NbFe3Zn12 intermetallic (P4/mmm); ML-HSE06; estimated band gap 0.00 eV
C10H18Au3N4O16P4 (P-1); ML-HSE06; estimated band gap 3.04 eV
C3H9B3Cl9N3Sn3 (P1); ML-HSE06; estimated band gap 4.37 eV
strontium copper cobalt selenide (SrCuCoSe3) (Cmcm); ML-HSE06; estimated band gap 0.00 eV
potassium lithium iron oxide (KLi4FeO4) (Imma); ML-HSE06; estimated band gap 4.45 eV
bismuth niobium oxide (BiNb2O7) (Cc); ML-HSE06; estimated band gap 2.32 eV
C4H8Cl3GaO (P21/m); ML-HSE06; estimated band gap 6.61 eV
AsCdHgS8 (P21/c); ML-HSE06; estimated band gap 2.41 eV
AlBi4K2O11Pb2 (Cm); ML-HSE06; estimated band gap 0.63 eV
AtCuO6Sr (P312); ML-HSE06; estimated band gap 2.53 eV
HoInS3Se2Te (P1); ML-HSE06 (remark: 4f levels left out); estimated band gap 1.70 eV
actinium ruthenium hydride (AcRuH4) (Pbcm); ML-HSE06; estimated band gap 0.00 eV
Ca7Cl28Ge4 (P-1); ML-GW (G₀W₀@r2SCAN); estimated band gap 6.37 eV
Zn3In2Te6 (C2); ML-G0W0 with spin-orbit coupling; estimated band gap 1.68 eV
strontium hafnium oxide (Sr2Hf2O7) (Imma); ML-HSE06; estimated band gap 4.31 eV
IrInTaO6 (P-3); ML-DD-r2SCANH with spin-orbit coupling; estimated band gap 1.70 eV
rubidium lithium thallium bromide (Rb2LiTlBr6) (C2/c); ML-HSE06; estimated band gap 2.13 eV
strontium calcium yttrium oxide (SrCa2Y6O12) (P-6); ML-HSE06; estimated band gap 4.62 eV
LiMgNb2IrO9 (Cmm2); ML-HSE06+D3; estimated band gap 1.56 eV
NbNi2Bi2Se (P21/m); ML-HSE06; estimated band gap 0.00 eV
K10TaAsS8Cl4 (Imm2); ML-HSEsol; estimated band gap 3.23 eV
Ca2I13In4Nb2Sb (P21/c); ML-HSE06; estimated band gap 1.13 eV
F8H2K2Rh (C2221); ML-HSE06; estimated band gap 2.50 eV
F2GeSc2 (P-3m1); ML-HSE06; estimated band gap 0.12 eV
strontium silver sulfide (Sr3Ag2S4) (P63/mcm); ML-HSE06; estimated band gap 2.43 eV
calcium cadmium selenide (Ca4CdSe5) (R3m); ML-GW (G₀W₀@r2SCAN); estimated band gap 3.49 eV
titanium vanadium telluride (TiV7Te8) (C2/m); ML-HSE06; estimated band gap 0.77 eV
Cs7Pa2RbSn4Te15 (Pm); ML-HSE06; estimated band gap 1.23 eV
GeSi2Sn (I-42d); ML-HSE06; estimated band gap 1.00 eV
Al2CaS6Si (P1); ML-GW (G₀W₀@HSE06); estimated band gap 5.26 eV
Cs2ThGeTe4 (P2/m); ML-HSE06; estimated band gap 1.74 eV
K2WO4 (I4/mmm); ML-HSE06; estimated band gap 2.97 eV